Machine-learning estimates, not calculations

Crystal	Theory	Remark	Work of separation [J/m²]
perovskite KTaO₃(110)/tetragonal CuAlSe₂(110) junction	ML-estimated r2SCAN+rVV10	-	1.31
tetragonal Ba₃SiO₅(112)/spinel MgSc₂S₄(110) junction	ML-estimated r2SCAN+rVV10	-	1.14
orthorhombic AuSn₄(010)/orthorhombic CrB(010) junction	ML-estimated r2SCAN+rVV10	-	3.1
hexagonal Zr₅Si₃(101̄0)/rhombohedral NaScO₂(0001) junction	ML-estimated r2SCAN+rVV10	this method failed a lab check: work of separation	0.66
P63/mmc Ru(10-11) on P63/mmc Os(0001)	ML-estimated r2SCAN+rVV10	-	6.33
B2 PrMg(100)/rhombohedral LiPb(101̄1) junction	ML-estimated r2SCAN+rVV10	-	1.67
orthorhombic VB(010)/hexagonal MnAs(101̄1) junction	ML-estimated r2SCAN+rVV10	-	3.51
hexagonal PtSb(101̄0)/cubic GaAs(100) junction	ML-estimated r2SCAN+rVV10	this method failed a lab check: work of separation	1.2
cubic NiMnSb(100)/perovskite SrBiO₃(101̄) junction	ML-estimated r2SCAN+rVV10	this method failed a lab check: work of separation	3.14
P42/mnm RuO2(100) on Ia-3 Dy2O3(110)	ML-estimated r2SCAN+rVV10	this method failed a lab check: work of separation	1.54
P42/mnm RuO2(100) on Pm-3m MgAu(100)	ML-estimated r2SCAN+rVV10	-	2.82
fluorite-type DyH₂(111)/orthorhombic Sr₂Ge(001) junction	ML-estimated r2SCAN+rVV10	this method failed a lab check: work of separation	0.85
hexagonal NbAu₂(101̄1)/fcc Cu(111) junction	ML-estimated r2SCAN+rVV10	-	3.16
L12 CuAu₃(111)/tetragonal Mo₅Si₃(101) junction	ML-estimated r2SCAN+rVV10	-	3
cubic YZn(100)/orthorhombic ZrSi(010) junction	ML-estimated r2SCAN+rVV10	-	2.7
L12 NbRh₃(100)/rhombohedral Bi₂Te₃(0001) junction	ML-estimated r2SCAN+rVV10	this method failed a lab check: work of separation	2.57